Machine-learning estimates, not calculations

{"formula": "Ti8C5(01-12)/ZnSnSb2(100) interface", "xc": "ML-estimated r²SCAN+rVV10", "remark": "this method failed a lab check: work of separation", "work of separation [J/m²]": 1.91}
{"formula": "LuN(100)/Bi2TeO6(010) interface", "xc": "ML-estimated r²SCAN+rVV10", "work of separation [J/m²]": 2.03}